Na4Ca2HfP4 [Cc]; ML-HSE06; predicted energy gap 2.17 eV
tetragonal SrNi4GeP2 [P4/mmm]; ML-HSE06; predicted energy gap 0.00 eV
triclinic Cs3Ni2Se4 [P-1]; ML-HSE06+D3; predicted energy gap 1.65 eV
orthorhombic Pb5NbO4F2 [Amm2]; ML-HSE06; predicted energy gap 0.00 eV
monoclinic ZnC4H2O4·2H2O [Cc]; ML-HSE06; predicted energy gap 5.30 eV
tetragonal GdMg2BeNi3B7 [P4/mmm]; ML-HSE06; predicted energy gap 0.00 eV
Mg2ZnWN4 [I-42m]; ML-DD-r2SCANH with spin-orbit coupling; predicted energy gap 3.98 eV
orthorhombic ordered Na2Cd0.875Hg0.125S2 [Pmn2_1]; ML-HSE06; predicted energy gap 2.54 eV
Hg2Zr7O16 [R-3]; ML-GW (G0W0 from r2SCAN); predicted energy gap 3.98 eV
tetragonal Rb2HfH5F [I4mm]; ML-HSE06; predicted energy gap 3.86 eV
orthorhombic Sr2PO3N [Pnma]; ML-HSE06; predicted energy gap 5.24 eV
PbDy2Te4 [P2/m]; ML-HSE06 (remark: 4f levels left out); predicted energy gap 1.62 eV
triclinic Ba9TaSn6Te6Mo2 [P-1]; ML-HSE06; predicted energy gap 0.50 eV
Rb2Sn2Ge2S [I4/mmm]; ML-HSE06; predicted energy gap 0.00 eV
K3AgSr6Sn2O12 [C2/m]; ML-HSE06; predicted energy gap 3.32 eV
monoclinic TbCl3·6H2O [P2/c]; ML-HSE06 (remark: 4f levels left out); predicted energy gap 6.91 eV
Mg2Co3NiAs2N12 [P1]; ML-HSE06; predicted energy gap 1.34 eV
tetragonal Mg3ZrAg2Pd7Au3 [I-4]; ML-HSE06; predicted energy gap 0.00 eV
monoclinic Ba13Ga2Ge4Te11 [Cc]; ML-HSE06; predicted energy gap 1.22 eV
orthorhombic RbK2PbBr5 [Immm]; ML-HSE06; predicted energy gap 3.47 eV
RbPbI2Br [Cm]; ML-HSE06; predicted energy gap 2.66 eV
trigonal PtHf5Sn6S24 [P-31m]; ML-HSE06; predicted energy gap 1.56 eV
orthorhombic Sr3MgHfN4 [Pnna]; ML-HSE06; predicted energy gap 2.66 eV
orthorhombic manganese(II) pyrovanadate (Mn2V2O7) [Fdd2]; ML-HSE06; predicted energy gap 2.63 eV